Output of a DFT surrogate (not simulated directly):

compound & functional & remark & work of separation per unit area [J m-2] \\
\hline
BaAl2O4(0001)/Mg(0001) stack & ML-r²SCAN+rVV10 & this method failed a lab check & 1.3 \\
hexagonal Co(0001)/InP(111)B stack & ML-r²SCAN+rVV10 & this method failed a lab check & 2.6 \\
NbRu(101)/α-W(110) stack, fit 2 & ML-r²SCAN+rVV10 & this method failed a lab check & 5.7 \\
AuZn(100)/MoO3(100) stack & ML-r²SCAN+rVV10 & this method failed a lab check & 1.3 \\
ScB2(10-11)/Bi2S3(100) stack & ML-r²SCAN+rVV10 & this method failed a lab check & 1.5 \\
FePt(101)/CdCN2(11-20) stack & ML-r²SCAN+rVV10 & this method failed a lab check & 1.4 \\
Fm-3m Ni(111) on Pmc21 AlInN2(100) [wurtzite (11-20)] & ML-r²SCAN+rVV10 & this method failed a lab check & 2.5 \\
HoRh(110)/Sr2Nb2O7(010) stack & ML-r²SCAN+rVV10 & this method failed a lab check & 1.5 \\
hexagonal ZnS(0001)B [4H polytype]/tetragonal InGaN2(100) [zincblende (110)] stack & ML-r²SCAN+rVV10 & this method failed a lab check & 1.3 \\
Li3PO4(110)/Sr2PdO3(001) stack & ML-r²SCAN+rVV10 & this method failed a lab check & 0.9 \\
CaS(100)/Pd4Se(100) stack & ML-r²SCAN+rVV10 & this method failed a lab check & 1.7 \\
Li(110)/Al4CO4(110) stack & ML-r²SCAN+rVV10 & this method failed a lab check & 1.4 \\